Output of a DFT surrogate for real and hypothetical materials (not simulated directly):

AuPtO4 [P2_1/c, #14] by ML-DFT-r2SCAN => shear modulus 71 GPa
Ag(110) contact to 1L WSi2N4 by ML-r2SCAN+rVV10 => unrelaxed work of separation 0.43 J/m²
Hf3PbO8 [P-42m, #111] by ML-DFT-r2SCAN => electronic permittivity 5.20
crystalline W3Ti gate electrode on a-HfO2, with 7 O/nm² at the interface by ML-DFT-r2SCAN (remark: a learned potential made the glass) => unrelaxed work of separation 3.22 J/m²